Surrogate-model predictions

Q: What does surrogate HSE06 give for the +3 state of the interstitial Mn atom in rhombohedral LiTaO3?
A: The long-range migration barrier is 2.03 eV.

Task: estimate the surrogate HSE06 result for Sn on Zr's site next to W on Zr's site in monoclinic ZrO2 (remark: shallow levels aren't counted).
Answer: 0/-2 ionization level above the VBM 4.17 eV

Q: What does surrogate HSE06 give for Y occupying one In site with Zn occupying one In site as its nearest neighbour in cubic In2O3 (remark: shallow levels aren't counted)?
A: The transition level above valence band (0/-1) is 0.89 eV.

Q: What does ML-HSE06 give for a nearest-neighbor pair of sulfur in place of one oxygen atom and a Cl_O substitution in alpha-quartz GeO2 (P3121)?
A: The binding energy, neutral complex from neutral partners is 0.28 eV.

Task: estimate the ML-estimated HSE06 result for an Y atom occupying a W site beside an As atom occupying a S site in 2H-WS2 (P63/mmc).
Answer: binding energy associated with As_S(0) + Y_W(-1) → As_S–Y_W(-1) 0.16 eV

Task: estimate the ML-HSE06 result for the In-on-Zr substitution directly beside Ca at a site normally held by Zr in HfZrO4 (Pc) (an ordered alloy).
Answer: binding energy of the -1 complex 0.44 eV

Task: estimate the ML-estimated HSE06 result for C on the O site next to an extra, interstitial F atom in wurtzite ZnO.
Answer: binding energy for all-neutral constituents 1.89 eV

Q: What does estimated HSE06 give for a Sc atom occupying a Si site next to interstitial H in 4H-SiC?
A: The neutral complex dissociation energy is 3.55 eV.

Task: estimate the ML-predicted r2SCAN result for interstitial Bi atoms with charge -1 in MoS2 (bulk 2H).
Answer: kinetic barrier to long-range diffusion 1.27 eV

Task: estimate the ML-predicted HSE06 result for the N_i defect immediately neighbouring the Y-on-Ga substitution in wurtzite GaN.
Answer: binding energy of the complex formed via Y_Ga(0) + N_i(0) → Y_Ga–N_i(0) 0.32 eV

Task: estimate the ML-predicted HSE06 result for the O_Hf-S_O pair in HfSiO4 (I41/amd) (remark: shallow levels aren't counted).
Answer: -1/-2 charge-state transition energy above the VBM 3.83 eV

Task: estimate the ML-predicted HSE06 result for Be on W's site next to a vacancy of W in 2H-WSe2.
Answer: binding energy (positive if they attract) (Be_W(-1) + v_W(-1) → Be_W–v_W(-2)) 1.12 eV

Task: estimate the ML-estimated HSE06 result for an extra, interstitial Co atom beside a vacancy on the O site in alpha-SnO (P4/nmm).
Answer: binding energy when E_F lies at mid-gap 0.84 eV

Task: estimate the surrogate HSE06 result for the P_O-Y_Al pair in α-Al2O3 (remark: shallow levels aren't counted).
Answer: thermodynamic +2/+1 level above the valence band 2.18 eV

Task: estimate the estimated HSE06 result for one W atom in place of a host Sr atom with a single Re atom replacing Ti as its nearest neighbour in tetragonal SrTiO3 (I4/mcm) (remark: shallow levels aren't counted).
Answer: location of ε(+7/+6) above the valence band edge 1.72 eV

Q: What does estimated HSE06 give for an extra, interstitial Na atom beside substitutional P on the Si sublattice in α-quartz SiO2?
A: The binding energy evaluated at the conduction band's bottom is 0.53 eV.

Q: What does ML-HSE06 give for the B_Ga-Cd_Ga pair in beta-Ga2O3 (C2/m)?
A: The binding energy at E_F = the conduction band's bottom is 0.29 eV.

Q: What does ML-estimated HSE06 give for one Be atom in place of a host C atom and the Sb_C substitutional defect side by side in cubic diamond (C) (remark: shallow levels aren't counted)?
A: The thermodynamic +1/0 level above the valence band is 2.75 eV.

Q: What does ML-HSE06 give for a nearest-neighbor pair of Mo at a Si site and Ga replacing an O atom in orthorhombic Si2N2O?
A: The reaction energy gain for Ga_O(-1) + Mo_Si(0) → Ga_O–Mo_Si(-1) is 1.81 eV.

Task: estimate the ML-HSE06 result for the N vacancy immediately neighbouring a single Na atom replacing Al in wurtzite AlN.
Answer: complex binding energy, Na_Al(-1) + v_N(+1) → Na_Al–v_N(0) 3.02 eV

Q: What does ML-r2SCAN give for Al atom at an interstitial site [0] in BN (hexagonal)?
A: The diffusion barrier is 0.31 eV.

Q: What does surrogate HSE06 give for the As_O-Cu_i complex in Cu2O (Pn-3m)?
A: The binding energy (positive if they attract) (As_O(-1) + Cu_i(+1) → As_O–Cu_i(0)) is 1.24 eV.

Q: What does ML-estimated HSE06 give for sodium at a cadmium site beside bromine replacing a tellurium atom in zinc-blende CdTe?
A: The binding energy of the neutral pair is 2.25 eV.

Task: estimate the estimated HSE06 hybrid DFT result for a defect pair of a substitutional vanadium impurity and Ni in an interstitial position in diamond cubic Si (Fd-3m).
Answer: complex binding energy for (vanadium_{Si}–Ni_{i})^{1+} formed from vanadium_{Si}^{1+} + Ni_{i}^{0} (positive if bound) 0.26 eV

Task: estimate the ML-r2SCAN result for substitutional Fe on the Ti sublattice diffusing with a Ti vacancy carrying total charge 0 in TiO2 (rutile).
Answer: activation energy for migration 1.85 eV

Q: What does ML-predicted HSE06 give for the first-neighbour pair formed by S substituting for O and Si occupying one Hf site in polar orthorhombic HfO2 (Pca21)?
A: The binding energy (Fermi level at mid-gap) is 1.74 eV.

Q: What does estimated r2SCAN give for migration of interstitial titanium in YOF (R-3m) (rhombohedral, charge +4)?
A: The migration energy is 2.19 eV.

Q: What does surrogate HSE06 give for Mg on Ce's site next to interstitial H in cubic CeO2 (remark: shallow levels aren't counted)?
A: The +1/-1 level, VBM-referenced is 0.97 eV.

Q: What does ML-HSE06 give for a complex of an empty Te lattice site and a single Zn vacancy at nearest-neighbour separation in ZnTe (F-43m) (remark: shallow levels aren't counted)?
A: The transition level above valence band (0/-2) is 1.61 eV.

Q: What does surrogate HSE06 give for the 1NN complex of an interstitial Cu atom with the Ta_Ga substitutional defect in cubic GaAs?
A: The binding energy (positive if they attract) (Ta_Ga(0) + Cu_i(-1) → Ta_Ga–Cu_i(-1)) is 0.54 eV.

Q: What does ML-predicted HSE06 give for a complex of Ge on the Ca sublattice and P substituting for Ca at nearest-neighbour separation in fluorite CaF2 (remark: shallow levels aren't counted)?
A: The -3/-5 level below the conduction band minimum is 0.97 eV.

Task: estimate the surrogate r2SCAN result for Ga_N + V_N complex in ZrN (Fm-3m) (rock-salt).
Answer: migration barrier 3.66 eV